Surrogate-model predictions

ML-estimated HSE06 gives Mo at a site normally held by In next to Mo substituting for In in bixbyite In2O3 (Ia-3) a binding energy for all-neutral constituents of -0.67 eV.